According to ML-RPBE, orthorhombic RuRh4Pd2 (301) in C222 has an adsorption energy of S by RPBE of -2.0 eV. According to ML-r2SCAN, cubic InGa in Pm-3m has a phonon-limited resistivity at 300 K of 11 μΩ cm. According to ML-r2SCAN, the (111) surface of Ni3Al4Ga in P42/nnm has an adsorption energy of H by r2SCAN of -0.4 eV. According to ML-r2SCAN, tetragonal Ca2Ag6P5 (110) in I41/a has a work function of 4.1 eV. According to ML-r2SCAN+rVV10, Si0.65Ge0.32Sn0.03 glass (remark: a learned potential made the glass) has a formation energy of 0.2 eV/atom. At the ML-r2SCAN+rVV10 level, monolayer PbI2 on RuO2(110) shows a unrelaxed work of separation of 0.3 J/m². At the ML-r2SCAN+D3 level, Te0.46As0.42S0.07Si0.05 glass (remark: a learned potential made the glass) shows a formation energy of 0.1 eV/atom. At the ML-RPBE level, tetragonal RhPt2Au2 (001) in I4/mmm shows an adsorption energy of C by RPBE of 4.0 eV. According to ML-r2SCAN, tetragonal Mn2CoAu (213) in I4/mmm has a work function of 4.2 eV. At the ML-r2SCAN level, amorphous SiO2/HfO2 with an oxide layer of 75% Ca and 25% B (remark: a learned potential made the glass; this method failed a lab check; the HfO2 is largely crystalline) shows a threshold shift of -0.72 V. According to ML-r2SCAN with hybrid band edges, the amorphous La0.8Ba0.2O1.4/GaN interface (remark: a learned potential made the glass; this method failed a lab check) has an electron barrier of 1.5 eV. According to an ML model of a learned potential, Si0.82Ta0.1La0.08Ox glass has a density of 3.0 g/cm³.